Machine-learning estimates, not calculations

alpha-Al2O3 (R-3c), interstitial Co next to interstitial F
functional: surrogate HSE06
association energy (energy cost of separating the pair) for (Co_i–F_i)^{•••} formed from Co_i^{•••} + F_i^{×}: 0.39 eV

tungstenite (tungsten disulfide) (P63/mmc, #194), complex of Ag on the W site and Li on the W site (AgW–LiW)
functional: ML-HSE06
association energy (energy cost of separating the pair) for Fermi energy at the valence band edge: 1.44 eV

baddeleyite (zirconia), complex of the H interstitial and the K interstitial (H_i–K_i)
functional: ML-HSE06
association energy (energy cost of separating the pair) for neutral defects: 2.66 eV

MgO (Fm-3m), K on Mg's site next to Ti on Mg's site
functional: estimated HSE06
association energy (energy cost of separating the pair) for neutral defects: 4.8 eV

4H-SiC (P63mc), Cu on Si's site next to interstitial Cl
functional: estimated HSE06
association energy (energy cost of separating the pair) for (Cu_Si–Cl_i)′′ formed from Cu_Si′′′ + Cl_i^{•}: 2.47 eV

IGZO (InGaZnO4) (P2/m, #10), complex of Mg on the In site and the H interstitial (Mg_In–H_i), an ordered alloy
functional: ML-HSE06
association energy (energy cost of separating the pair) for Fermi energy at the conduction band edge: 0.69 eV

carbon (C) (Fd-3m, #227), complex of a H substitutional and a Mg substitutional (HC–MgC)
functional: surrogate HSE06
association energy (energy cost of separating the pair) for (H_C–Mg_C)^{•} formed from H_C′ + Mg_C^{•} + h⁺: 6.07 eV

hexagonal boron nitride, complex of F on the N site and Sr on the B site (FN–SrB)
functional: ML-estimated HSE06
association energy (energy cost of separating the pair) for (F_N–Sr_B)^{×} formed from F_N^{•} + Sr_B′: 4.47 eV

aluminum arsenide (AlAs), complex of N on the As site and Se on the As site (NAs–SeAs)
functional: estimated HSE06
association energy (energy cost of separating the pair) for (N_As–Se_As)′ formed from N_As^{×} + Se_As^{•} + 2 e⁻: 0.11 eV

cubic indium oxide, complex of Sn on the In site and the Ni interstitial (Sn_In–Ni_i)
functional: ML-estimated HSE06
association energy (energy cost of separating the pair) for (Sn_In–Ni_i)^{•••} formed from Sn_In^{•} + Ni_i^{••}: -0.85 eV

rutile SnO2 (P42/mnm), Zr on Sn's site next to interstitial Co
functional: ML-estimated HSE06
association energy (energy cost of separating the pair) for (Zr_Sn–Co_i)^{••} formed from Zr_Sn^{×} + Co_i^{••}: 0.22 eV

β-Ga2O3 (C2/m), La on Ga's site next to Zr on Ga's site
functional: ML-estimated HSE06
association energy (energy cost of separating the pair) for (La_Ga–Zr_Ga)^{••} formed from La_Ga^{•} + Zr_Ga^{•}: -0.12 eV

rhombohedral perovskite lanthanum aluminate, complex of Be on the La site and S on the O site (BeLa–SO)
functional: estimated HSE06
association energy (energy cost of separating the pair) for (Be_La–S_O)′′′ formed from Be_La′′′ + S_O^{×}: 1.13 eV

wurtzite GaN (P63mc), Hf on Ga's site next to interstitial F
functional: surrogate HSE06
association energy (energy cost of separating the pair) for (Hf_Ga–F_i)^{•} formed from Hf_Ga^{•} + F_i^{×}: 0.58 eV

polar orthorhombic hafnium oxide (Pca21, #29), complex of Sc on the Hf site and W on the Hf site (ScHf–WHf)
functional: ML-HSE06
association energy (energy cost of separating the pair) for (Sc_Hf–W_Hf)^{×} formed from Sc_Hf′ + W_Hf^{•}: 0.28 eV

bromellite (beryllium oxide), complex of B on the Be site and N on the O site (BBe–NO)
functional: estimated HSE06
association energy (energy cost of separating the pair) for neutral defects: 7.38 eV

hafnon (hafnium silicate), complex of B on the Si site and Re on the Hf site (BSi–ReHf)
functional: ML-estimated HSE06
association energy (energy cost of separating the pair) for neutral defects: 3.35 eV

β-silicon nitride, complex of a vacancy on the Si sublattice and the Mn interstitial (V_Si–Mn_i)
functional: ML-estimated HSE06
association energy (energy cost of separating the pair) for (V_Si–Mn_i)′ formed from V_Si′′ + Mn_i^{•}: 4.98 eV

HZO (HfZrO4) (Pc, #7), complex of Li on the Hf site and P on the O site (LiHf–PO), an ordered alloy
functional: ML-predicted HSE06
association energy (energy cost of separating the pair) for (Li_Hf–P_O)′′′′ formed from Li_Hf′′′ + P_O′: -0.26 eV

anatase (titanium dioxide), complex of W on the Ti site and the F interstitial (W_Ti–F_i)
functional: ML-estimated HSE06
association energy (energy cost of separating the pair) for (W_Ti–F_i)^{•••} formed from W_Ti^{••} + F_i^{•}: -0.23 eV

silicon (Si), complex of the vacancy and the Mn interstitial (V_Si–Mn_i)
functional: ML-HSE06
association energy (energy cost of separating the pair) for (V_Si–Mn_i)′ formed from V_Si′ + Mn_i^{×}: 2.93 eV

2H-molybdenum disulfide (P63/mmc, #194), complex of C on the S site and the Be interstitial (C_S–Be_i)
functional: ML-predicted HSE06
association energy (energy cost of separating the pair) for (C_S–Be_i)^{×} formed from C_S′ + Be_i^{•}: 3.2 eV

diamond-cubic Ge (Fd-3m), C on Ge's site next to Zn on Ge's site
functional: surrogate HSE06
association energy (energy cost of separating the pair) for Fermi energy at mid-gap: 0.4 eV

zinc oxide (ZnO), complex of a vacancy on the Zn sublattice and the Be interstitial (V_Zn–Be_i)
functional: ML-HSE06
association energy (energy cost of separating the pair) for (V_Zn–Be_i)^{×} formed from V_Zn′′ + Be_i^{••}: 4.15 eV